ML-r2SCAN with HSE06's shift predicts that amorphous Hf82W15La3 oxide (remark: a learned potential made the glass; this method failed a lab check) has an estimated Eg (Tauc) of 4.2 eV.
ML-r2SCAN+U gives Sr4CuRu3O12 (I4/mmm) an estimated VBM–CBM gap of 0.0 eV.
ML-r2SCAN gives lanthanum disilicide in contact with AlGaN2 (0001) a specific interface energy γi of 0.7 J/m2.
ML-r2SCAN+rVV10 with HSE06 band edges gives osmium (0001)/lead fluoride (111) an n-SBH of 2.6 eV.
ML-HSE06 predicts that Zn7Be8RhS16 (P1) has an estimated VBM–CBM gap of 1.8 eV.
ML-PBEsol gives Ti4C3Si (#166) an electron-phonon resistivity at 300 K of 20 uOhm cm.
ML-r2SCAN and r2SCAN+rVV10 predicts that Ba2CuTaTe5 (#14) has an electronic dielectric constant of 11.
ML-r2SCAN predicts that the (01-18) surface of Sr2Zn6In (P-3m1) has a vacuum work function of 3.3 eV.
ML-HSE06 with spin-orbit coupling where it matters, averaged at 300 K, over all directions predicts that LuY3N4 (#65) has a direction-averaged hole mass from HSE06 of 0.5 m_e.
ML-r2SCAN+rVV10 predicts that titanium (0001)/titanium nitride (001) (remark: this method failed a lab check) has a W_sep of 3.4 J/m2.
ML-r2SCAN predicts that ordered MgSe0.75S0.25 (#4) has a clamped-ion permittivity ε∞ computed with the r2SCAN functional of 4.1.
ML-r2SCAN predicts that a (10-10)-oriented surface of Tl2BaPb2TeO9 (#165) has an ionization potential of 5.2 eV.